Approximate values from a learned model:

formula & space group & system & method & remark & acceptor level (0/-) above E$_v$ [eV] \\
\hline
NiTlSbS$_3$ & P2$_1$2$_1$2$_1$ & $\mathrm{Vac_{Tl}}$ & ML-r2SCAN with HSE06 band edges & further charges may be stable & 0.2 \\
titanium cobalt antimonide & F-43m & $\mathrm{Sn_{Sb}}$ & ML-r2SCAN with HSE06 band edges & further charges may be stable & 0.1 \\
orthorhombic PbSm2ZrO7 & Ama2, #40 & N_O defect & ML-DD-RSH-CAM & further charges may be stable; 4f levels left out & 2.8 \\
gadolinium molybdate & Pbcn & $\mathrm{Gd_{i}}$ & ML-r2SCAN with HSE06 band edges & further charges may be stable & 5.3 \\